Estimates for ideal, clean interfaces

{"compound": "orthorhombic cobalt digermanide (110) on top of orthorhombic Ru5Si3 (110)", "method": "ML-predicted r2SCAN+rVV10", "work of separation [J/m²]": 3.82}
{"compound": "lanthanum (001) in contact with V-ended trivanadium silicide (111)", "method": "ML-predicted r2SCAN+rVV10", "remark": "this method has passed no lab check, and failed one on pairs that react", "work of separation [J/m²]": 2.75}
{"compound": "potassium (110) in contact with tin dioxide (110)", "method": "ML-predicted r2SCAN+rVV10", "remark": "this method failed a lab check: a work of adhesion's change between two substrates", "work of separation [J/m²]": 1.47}
{"compound": "orthorhombic copper monotelluride (001) on top of orthorhombic Sr2PdO3 (101)", "method": "ML-predicted r2SCAN+rVV10", "remark": "this method failed a lab check: work of separation", "work of separation [J/m²]": 0.62}
{"compound": "tetragonal Hf3Te2 (001) on top of rhombohedral PdCoO2 (0001)", "method": "ML-predicted r2SCAN+rVV10", "work of separation [J/m²]": 2.21}
{"compound": "cubic palladium (111) on top of orthorhombic calcium chloride (110)", "method": "ML-predicted r2SCAN+rVV10", "remark": "this method failed a lab check: work of separation", "work of separation [J/m²]": 0.63}
{"compound": "hexagonal titanium (0001) on top of orthorhombic YGe (111)", "method": "ML-predicted r2SCAN+rVV10", "work of separation [J/m²]": 2.87}
{"compound": "tetragonal ruthenium dioxide (110) on top of cubic cadmium fluoride (110)", "method": "ML-predicted r2SCAN+rVV10", "remark": "this method failed a lab check: work of separation", "work of separation [J/m²]": 1.07}
{"compound": "tetragonal CdZnTe2 (112) [zincblende (110)] on top of rhombohedral RbSmO2 (0001)", "method": "ML-predicted r2SCAN+rVV10", "work of separation [J/m²]": 0.29}
{"compound": "rhombohedral SrNiF6 (11-20) on top of rhombohedral KErS2 (0001)", "method": "ML-predicted r2SCAN+rVV10", "work of separation [J/m²]": 0.84}
{"compound": "R32 Ni3S2(10-11) on P63/mmc Tc(0001)", "method": "ML-predicted r2SCAN+rVV10", "work of separation [J/m²]": 2.96}
{"compound": "orthorhombic SrSn (010) on top of rhombohedral PtTe (0001)", "method": "ML-predicted r2SCAN+rVV10", "work of separation [J/m²]": 1.02}
{"compound": "I4/m Ga2Te5(101) on Pnma SrZnO2(101)", "method": "ML-predicted r2SCAN+rVV10", "work of separation [J/m²]": 0.55}
{"compound": "tetragonal hafnium dihydride (112) on top of rhombohedral PdCoO2 (01-15)", "method": "ML-predicted r2SCAN+rVV10", "work of separation [J/m²]": 3.73}
{"compound": "hexagonal dysprosium (10-11) on top of hexagonal niobium nitride (10-10)", "method": "ML-predicted r2SCAN+rVV10", "work of separation [J/m²]": 3.41}
{"compound": "tetragonal magnesium germanium arsenide (100) on top of orthorhombic copper antimony disulfide (001)", "method": "ML-predicted r2SCAN+rVV10", "work of separation [J/m²]": 0.82}
{"compound": "cubic HoTl (111) on top of cubic ScPt (110)", "method": "ML-predicted r2SCAN+rVV10", "work of separation [J/m²]": 2.24}
{"compound": "Fm-3m HfB12(100) on R-3c Ti2O3(01-12)", "method": "ML-predicted r2SCAN+rVV10", "work of separation [J/m²]": 2.79}
{"compound": "hexagonal PtSb (10-10) on top of cubic palladium (100)", "method": "ML-predicted r2SCAN+rVV10", "work of separation [J/m²]": 2.79}
{"compound": "cubic ZrRh3 (110) on top of tetragonal lanthanum copper oxysulfide (001)", "method": "ML-predicted r2SCAN+rVV10", "remark": "this method failed a lab check: work of separation", "work of separation [J/m²]": 2.77}
{"compound": "cubic VIr3 (100) on top of titanium dioxide (110) [P42/mnm]", "method": "ML-predicted r2SCAN+rVV10", "remark": "this method failed a lab check: work of separation", "work of separation [J/m²]": 2.2}
{"compound": "hexagonal strontium (0001) on top of trigonal AgScSe2 (10-10)", "method": "ML-predicted r2SCAN+rVV10", "remark": "this method failed a lab check: work of separation", "work of separation [J/m²]": 1.55}
{"compound": "cubic aluminum (110) on top of cubic tetrairon nitride (110)", "method": "ML-predicted r2SCAN+rVV10", "work of separation [J/m²]": 4.63}
{"compound": "tetragonal titanium hydride (112) on top of hexagonal manganese arsenide (10-10)", "method": "ML-predicted r2SCAN+rVV10", "work of separation [J/m²]": 1.61}